Within ML-r2SCAN, orthorhombic FeCe2N3 (Immm) is found to have an enthalpy of formation of -1.31 eV per atom.
Neutral Va_N in monoclinic K2Ni(CN)4 (P21/c) (N-rich) was studied in ML-r2SCAN, where its energy of formation equals 2.56 eV.